Estimated by a model fitted to DFT

Calculations on a nearest-neighbor pair of an O vacancy and a Mn atom occupying a Si site in orthorhombic Si2N2O with ML-predicted HSE06 (remark: shallow levels aren't counted) yield a ε(-1/-2) − E_V of 4.19 eV.
Calculations on a pair made of a tungsten dopant on a cadmium site and the vanadium interstitial in zinc-blende CdTe [F$\bar{4}$3m, No. 216] with ML-predicted HSE yield an E$_{b}$ for W$_{\mathrm{Cd}}^{0}$ + vanadium$_{\mathrm{i}}^{+}$ -> (W$_{\mathrm{Cd}}$–vanadium$_{\mathrm{i}}$)$^{+}$ (energy released on pairing) of 0.56 eV.
With estimated HSE06, we obtain for the first-neighbour pair formed by Ti substituting for Si and one Li atom in an interstitial position in diamond cubic Si [Fd-3m] a binding energy (positive if they attract) (Ti_Si(0) + Li_i(+1) → Ti_Si–Li_i(+1)) of 0.17 eV.
With ML-HSE06, we obtain for Mn substituting for Ga with substitutional Hf on the Ga site as its nearest neighbour in wurtzite GaN a binding energy with pair and constituents neutral of 2.22 eV.